Estimates, from a fitted model

For each compound: ML-estimated thermal conductivity [W/(m K)]; ML-estimated formation enthalpy [eV/atom]; ML-estimated elastic modulus E [GPa]; ML-estimated bulk modulus K [gigapascals]; ML-estimated Debye temperature [kelvins]
AgY(WSe4)2 | 1.47 -0.68 48.3 41.6 190
Al0.8Ga1.2Au | 71 -0.30 77 107 230
Hf3Si3Pt2S16 | 4.62 -1.0 56 35.3 240
Cu0.465Ge0.565S1.94Bi0.43O0.06 | 0.70 -0.41 50.0 40.1 240
Cs2CdSi2As4 | 1.11 -0.44 33.4 23.6 180
MnCuSi0.48As0.52 | 5.2 -0.21 133 89 330
HfPt4As2 | 4.57 -0.68 119 188 200
KO12P4Tb [C2/c] | 1.97 -2.8 71 53 420
Mn0.19Cd0.81Te [F-43m] | 1.87 -0.50 35.8 39.7 150
Tb2Tc2O7 | 3.27 -2.8 225 185 480
HfI | 2.32 -0.8 54 38.1 160
Cr2O | 10.9 -1.1 229 190 540
FeNd3ScO7 [P6_3] | 1.98 -3.4 163 151 420
Ca2.92Fe0.08Al2Si3O12H0.28 | 5.9 -3.4 252 164 810
MgSnAs2 | 5.6 -0.37 60 54 270
Cs3Cd4Br11 | 0.410 -1.5 18.5 14.9 120